1. ZnxCd1−xSe (x = 0.1875)/MgSe1−xTex (x = 0.5) heterostructure (substrate: InP(001)): ML-HSE06 with spin–orbit coupling (remark: this method failed a lab check) VBO (Zn0.1875Cd0.8125Se relative to MgSe0.5Te0.5) -0.10 eV
2. Rh3Y/a-HfSiO4 interface: ML-r2SCAN meta-GGA (remark: a learned potential made the glass; this method failed a lab check) effective gate work function φm,eff 4.18 eV
3. Cs2Cd5SnSe8 (Cc): ML-r2SCAN+rVV10 modulus of rigidity (G) 10.8 GPa
4. K6Ge2O7 (No. 14): ML-r2SCAN meta-GGA ε_inf 2.57
5. Ti-Pd-In compound Ti5Pd4In (No. 47), (112) surface: ML-GGA-PBEsol electron work function 4.26 eV
6. Ga2ZnSiSb4 (No. 82): ML-r2SCAN+rVV10 bulk modulus K 58 GPa
7. cesium potassium silver antimonide (CsK2Ag3Sb2) (No. 4), temperature: 300: ML-r2SCAN+rVV10 Tr(κL)/3 of the isotopically pure material at 300 K (BTE, r2SCAN functional) 0.49 W m-1 K-1
8. ZnxCd1−xSe (x = 0.6875)/Zn0.5625Cd0.4375Se0.75Te0.25 heterostructure (substrate: Zn0.875Cd0.125Se(001)): ML-HSE06 with spin–orbit coupling (remark: this method failed a lab check) VBO (Zn0.6875Cd0.3125Se relative to Zn0.5625Cd0.4375Se0.75Te0.25) -0.48 eV
9. tantalum molybdenum nitride (Ta4Mo3N) (No. 221), (100) surface: ML-RPBE DFT (RPBE) adsorption energy for N* -2.22 eV
10. TaIr2HfSr4O12(112) surface (No. 2): ML-r2SCAN meta-GGA electron work function 4.74 eV
11. cubic CoSi(100) on tetragonal SnO2(101): ML-r2SCAN+rVV10 (remark: this method failed a lab check) work of interfacial separation 2.28 J m-2
12. yttrium hafnium actinium sulfide (Y4Hf3AcS8) (No. 166): ML-r2SCAN meta-GGA modulus of rigidity (G) 50 GPa